amorphous As47Ge15Se38 by ML-r2SCAN+D3 (remark: a learned potential made the glass) => energy of formation (E_form) -0.01 eV atom⁻¹
TaGa3 (Pm-3m) by ML-r2SCAN+rVV10 => estimated energy band gap 0.00 eV